Machine-learning estimates

We ran ML-r2SCAN+rVV10 with HSE06 band edges on Fm-3m K2Pt(110) on F-43m CdS(110) and found that its valence band lineup (K2Pt measured from CdS) is 0.81 eV.
When the Nd2O2S(0001) (P-3m1)/Ge(100) (Fd-3m) heterointerface, coincidence cell 2 is calculated with ML-r2SCAN+rVV10 with HSE06 band edges (remark: 4f levels left out), the valence band lineup (Nd2O2S measured from Ge) is -2.59 eV.
When Fm-3m PbS(100) on C2/m SrBi2O4(100) is calculated with ML-r2SCAN+rVV10 with HSE06 band edges, the valence band lineup (PbS measured from SrBi2O4) is 1.70 eV.
We ran ML-r2SCAN+rVV10 with HSE06 band edges on the BaPdS2(110) (Cmcm)/InP(110) (F-43m) heterointerface and found that its valence band lineup (BaPdS2 measured from InP) is -0.17 eV.
We ran ML-r2SCAN+rVV10 with HSE06 band edges on the KBr(100) (Fm-3m)/CdTe(110) (F-43m) heterointerface, coincidence cell 2 and found that its valence band lineup (KBr measured from CdTe) is -1.98 eV.
When the Si3N4(10-10) (P31c)/InSbS3(001) (Pnma) heterointerface is calculated with ML-r2SCAN+rVV10 with HSE06 band edges, the valence band lineup (Si3N4 measured from InSbS3) is -0.20 eV.
We ran ML-r2SCAN+rVV10 with HSE06 band edges on the ZnP2(001) (P43212)/GeSb2Te4(0001) (R-3m) heterointerface and found that its valence band lineup (ZnP2 measured from GeSb2Te4) is -0.44 eV.
We ran ML-r2SCAN+rVV10 with HSE06 band edges on the BeTe(100) (F-43m)/Sb2S3(100) (Pnma) heterointerface and found that its valence band lineup (BeTe measured from Sb2S3) is 1.20 eV.
We ran ML-r2SCAN+rVV10 with HSE06 band edges on the As2Se3(010) (P21/c)/Cu2WS4(001) (I-42m) heterointerface and found that its valence band lineup (As2Se3 measured from Cu2WS4) is 0.75 eV.
When Pnma SrIn2O4(001) on R-3m AgInO2(01-12) is calculated with ML-r2SCAN+rVV10 with HSE06 band edges, the valence band lineup (SrIn2O4 measured from AgInO2) is -0.99 eV.
We ran ML-r2SCAN+rVV10 with HSE06 band edges on I-4 Cu2ZnGeTe4(001) on F-43m SiGe(110) and found that its valence band lineup (Cu2ZnGeTe4 measured from SiGe) is -0.06 eV.
When the Ca4Sb2O(001) (I4/mmm)/ZnO(10-10) (P63mc) heterointerface is calculated with ML-r2SCAN+rVV10 with HSE06 band edges, the valence band lineup (Ca4Sb2O measured from ZnO) is 2.59 eV.
We ran ML-r2SCAN+rVV10 with HSE06 band edges on I-42m Ag2BaGeS4(001) on Fd-3m Si(110), fit 2 and found that its valence band lineup (Ag2BaGeS4 measured from Si) is -0.28 eV.
When the Xe(111) (Fm-3m)/Bi2Se3O10(100) (C2/c) heterointerface is calculated with ML-r2SCAN+rVV10 with HSE06 band edges, the valence band lineup (Xe measured from Bi2Se3O10) is 0.87 eV.
When the Sr2Si(100) (Pnma)/MgO(100) (Fm-3m) heterointerface is calculated with ML-r2SCAN+rVV10 with HSE06 band edges, the valence band lineup (Sr2Si measured from MgO) is 4.21 eV.
We ran ML-r2SCAN+rVV10 with HSE06 band edges on the YScO3(100) (Pnma)/Ge2Sb2Te5(0001) (P-3m1) heterointerface and found that its valence band lineup (YScO3 measured from Ge2Sb2Te5) is -2.42 eV.
We ran ML-r2SCAN+rVV10 with HSE06 band edges on the SrN2O6(110) (Pa-3)/K2HgO2(001) (I4/mmm) heterointerface and found that its valence band lineup (SrN2O6 measured from K2HgO2) is -3.99 eV.
When P4/ncc Sr3SiO5(110) on P63/mmc WSe2(0001) is calculated with ML-r2SCAN+rVV10 with HSE06 band edges, the valence band lineup (Sr3SiO5 measured from WSe2) is -0.06 eV.
We ran ML-r2SCAN+rVV10 with HSE06 band edges on the PbSe(100) (Fm-3m)/La2O3(110) (Ia-3) heterointerface and found that its valence band lineup (PbSe measured from La2O3) is 2.25 eV.
When the SrSnO3(010) (Pnma)/SrSi6N8(100) (Imm2) heterointerface is calculated with ML-r2SCAN+rVV10 with HSE06 band edges, the valence band lineup (SrSnO3 measured from SrSi6N8) is -1.57 eV.
When the ZnO(11-20) (P63mc)/Si(110) (Fd-3m) heterointerface, coincidence cell 3 is calculated with ML-r2SCAN+rVV10 with HSE06 band edges, the valence band lineup (ZnO measured from Si) is -2.14 eV.
When the LiCl(100) (Fm-3m)/C(111) (Fd-3m) heterointerface is calculated with ML-r2SCAN+rVV10 with HSE06 band edges, the valence band lineup (LiCl measured from C) is -1.40 eV.
We ran ML-r2SCAN+rVV10 with HSE06 band edges on the Si2CN4(100) (Aea2)/AuBr(001) (P42/ncm) heterointerface and found that its valence band lineup (Si2CN4 measured from AuBr) is -1.50 eV.